Formula	Space group	Theory	Result
HfZn3	P63/mmc	ML-DFT (r2SCAN)	ε″ (interband, 2 eV) 19.3
tetragonal IrPt3Si2	#122	ML-DFT (r2SCAN)	ε″ (interband, 5 eV) 9.0